Estimates, from a fitted model

# ML-estimated work function [electronvolts]
La0.97Y0.03B5.86: 2.98
LiErGe: 3.05
Mg1 Si1: 3.89
Ni0.01Pt0.99GeS: 5.26